Within ML-r²SCAN+rVV10 with HSE06 band edges, Ga (010) on ZrO2-terminated BaZrO3 (001) is found to have an E_c − E_F at the interface of 1.49 eV.